# Approximate values from a learned model for materials that may not exist (not first-principles results)

Formula, Symmetry, Theory, Elastic shear modulus [GPa]
tetragonal V5Mo4Al, "P4/mmm, no. 123", ML-r²SCAN, 73
tetragonal Y2FIn, "P4/mmm, no. 123", ML-r²SCAN, 35.0
Gd5Bi3Ru3O20, P63/mmc, ML-r²SCAN, 65
V2WPS5, Cm, ML-r2SCAN+D4, 33.7
orthorhombic Mg5Ag2Sb4, "Cmm2, no. 35", ML-r²SCAN, 20.3
Mg2Ag3Ga2, C2/m, ML-r²SCAN, 23.6
Ir3Zn3Sn2, P-1, ML-r²SCAN, 55
tetragonal BaGa2Te4, "I422, no. 97", ML-r2SCAN+rVV10, 16.2
Li4SiB2, P-6m2, ML-r²SCAN, 40.9
triclinic LuYGaSbO7, "P1, no. 1", ML-r²SCAN, 89
tetragonal ZrPdIn2, "P4/mmm, no. 123", ML-r²SCAN, 50
cubic calcium orthosilicate, "Fd-3m, no. 227", ML-r²SCAN, 79
orthorhombic SmRu2Si2, "Pnma, no. 62", ML-r²SCAN, 72
tetragonal FeIr3Al4, "I4/mmm, no. 139", ML-r²SCAN, 131
monoclinic K3Rb3Ca4Sb3P3, "C2/m, no. 12", ML-r2SCAN+rVV10, 12.9
monoclinic ScPd4Zn, "C2/m, no. 12", ML-r²SCAN, 46.0